monoclinic AlCu₃Ga (P2₁/c) by ML-r2SCAN -> bulk modulus 130 GPa
trigonal Ta₁₀Ge₆F (P-31m) by ML-r2SCAN -> bulk modulus 205 GPa
tetragonal Ca₆CrCo₅Sn₁₂Ir₃Rh₉ (P-4m2) by ML-r2SCAN -> bulk modulus 113 GPa
tetragonal Li₂AuGe (P-4m2) by ML-r²SCAN+rVV10 -> bulk modulus 67 GPa